ML estimates for materials that may not exist (not simulated directly).

ML-r2SCAN+rVV10 predicts that the interface between Ni(111) and C(0001) (graphite structure) (remark: this method failed a lab check) has a work of separation W_sep of 0.49 J/m2. ML-r2SCAN+rVV10 gives the interface between Zn(0001) and Ta-terminated Ta2B(001) (CuAl2 structure) (remark: this method failed a lab check) a work of separation W_sep of 3.36 J/m2. ML-r2SCAN+rVV10 gives the interface between Ir(001) and MgTiO3(0001) (ilmenite structure) (remark: this method failed a lab check) a work of separation W_sep of 0.97 J/m2. ML-r2SCAN+rVV10 gives the interface between Al(111) and SnO2(101) (rutile structure) (remark: this method failed a lab check) a work of separation W_sep of 2.55 J/m2. ML-r2SCAN+rVV10 gives Nb(110) on Ni2Si(101) (Co2Si structure) (remark: this method failed a lab check) a work of separation W_sep of 4.50 J/m2. ML-r2SCAN+rVV10 predicts that Ag(001) on Ti-ended CaTiO3(010) (orthorhombic perovskite structure) (remark: this method failed a lab check) has a work of separation W_sep of 0.88 J/m2. ML-r2SCAN+rVV10 predicts that Al3Sc(111) on WO3(010) (monoclinic tungsten trioxide structure) (remark: this method failed a lab check) has a work of separation W_sep of 1.74 J/m2. ML-r2SCAN+rVV10 gives the interface between Nb(110) and Ca-terminated CaSnO3(010) (orthorhombic perovskite structure) (remark: this method failed a lab check) a work of separation W_sep of 1.50 J/m2. ML-r2SCAN+rVV10 predicts that Pt(001) on InTaO4(010) (wolframite structure) (remark: this method failed a lab check) has a work of separation W_sep of 1.42 J/m2. ML-r2SCAN+rVV10 predicts that the interface between Sb(0001) and LiF(110) (rock salt structure) (remark: this method failed a lab check) has a work of separation W_sep of 0.23 J/m2. ML-r2SCAN+rVV10 gives the interface between Re(0001) and La2O3(0001) (A-type sesquioxide structure) (remark: this method failed a lab check) a work of separation W_sep of 1.34 J/m2. ML-r2SCAN+rVV10 gives the interface between NiAl(110) and CaF2(111) (fluorite structure) (remark: this method failed a lab check) a work of separation W_sep of 0.44 J/m2. ML-r2SCAN+rVV10 gives the interface between Pd(001) and RuB2(110) (ruthenium diboride structure) (remark: this method failed a lab check) a work of separation W_sep of 4.21 J/m2. ML-r2SCAN+rVV10 predicts that the interface between Al(001) and ZrO2(101) (tetragonal zirconia structure) (remark: this method failed a lab check) has a work of separation W_sep of 1.06 J/m2. ML-r2SCAN+rVV10 gives CuZn(110) on RuO2(101) (rutile structure) (remark: this method failed a lab check) a work of separation W_sep of 1.94 J/m2. ML-r2SCAN+rVV10 gives the interface between In(101) and IrO2(110) (rutile structure) (remark: this method failed a lab check) a work of separation W_sep of 2.40 J/m2. ML-r2SCAN+rVV10 predicts that the interface between Co(0001) and VSi2(0001) (C40 structure) (remark: this method failed a lab check) has a work of separation W_sep of 4.33 J/m2. ML-r2SCAN+rVV10 predicts that the interface between Rh(111) and SiC(11−20) (4H structure) (remark: this method failed a lab check) has a work of separation W_sep of 3.68 J/m2. ML-r2SCAN+rVV10 gives the interface between Zn(0001) and Ga2O3(0001) (corundum structure) (remark: this method failed a lab check) a work of separation W_sep of 0.90 J/m2. ML-r2SCAN+rVV10 predicts that the interface between Re(0001) and V-terminated V3Si(111) (A15 structure) (remark: this method failed a lab check) has a work of separation W_sep of 4.77 J/m2. ML-r2SCAN+rVV10 gives Ga(010) on HfO2(111) (baddeleyite structure) (remark: this method failed a lab check) a work of separation W_sep of 0.78 J/m2. ML-r2SCAN+rVV10 predicts that the interface between Cu(001) and Mg2SiO4(100) (olivine structure) (remark: this method failed a lab check) has a work of separation W_sep of 0.97 J/m2. ML-r2SCAN+rVV10 predicts that V(110) on Mg-ended MgB2(0001) (aluminium diboride structure) (remark: this method failed a lab check) has a work of separation W_sep of 3.27 J/m2. ML-r2SCAN+rVV10 predicts that the interface between TiAl(101) and ZrN(110) (rock salt structure) (remark: this method failed a lab check) has a work of separation W_sep of 3.36 J/m2.